Estimates, from a fitted model

For each compound: ML-estimated longitudinal sound speed [km·s⁻¹]; ML-estimated volume per atom [Å³/atom]; ML-estimated bulk modulus B [GPa]
Y2Ni12P7 (No. 174) | 6.2 12.54 180
Ir4Mn2Sn0.01Ge4.99 | 4.60 15.39 160